Machine-learning estimates, not calculations

- baddeleyite-type HfO2, F_O–C_Hf pair: estimated HSE06 (remark: shallow levels aren't counted) transition level ε(-1/-3) measured from the VBM 4.72 eV
- wurtzite GaN, Li_i–F_N pair: estimated HSE06 (remark: shallow levels aren't counted) transition level ε(+3/+1) measured from the VBM 1.96 eV